# Predictions of a model fitted to DFT (not calculations)

Calculations on the interface of GaPSb (Sb content 25%) with AlAs (substrate: GaAs$_{0.5}$P$_{0.5}$(110)) with ML-HSE06 + spin-orbit coupling (remark: this method failed a lab check) yield a band offset VBM(GaP$_{0.75}$Sb$_{0.25}$) − VBM(AlAs) of 0.6 eV.
Calculations on CsNaTcBr$_6$ [No. 163] with ML-r2SCAN+rVV10 yield a shear modulus G of 6 GPa.
With ML-r2SCAN+rVV10, we obtain for H29C25SeN3O4 [Imm2] an estimated band gap E$_g$ of 2.9 eV.
Calculations on Mg5GaAl2 [Cmcm] with ML-DFT (r2SCAN) yield a formation energy from the elements of 0.0 eV atom⁻¹.
With ML-DFT (r2SCAN), we obtain for a-HfO$_2$ covered by Be$_3$Hf, with 4.5 interfacial O atoms per nm² (remark: a learned potential made the glass) an unrelaxed work of adhesion of 3.5 J/m2.
Calculations on the interface of ZnMgS (Zn content 18.75%) with InAlP (In content 12.5%) (substrate: GaAs(001)) with ML-HSE06 + spin-orbit coupling (remark: this method failed a lab check) yield a band offset CBM(In$_{0.125}$Al$_{0.875}$P) − CBM(Zn$_{0.1875}$Mg$_{0.8125}$S) of -0.5 eV.
Calculations on Cu with Au in solid solution (700 K) with ML-DFT (r2SCAN) yield a grain boundary segregation free energy of -0.3 eV.
Calculations on SiGaCaO$_x$ glass (Si:Ga:Ca = 68:26:6) with ML-r2SCAN+rVV10 (remark: a learned potential made the glass) yield a mass density ρ$_m$ of 2.8 g/cm^3.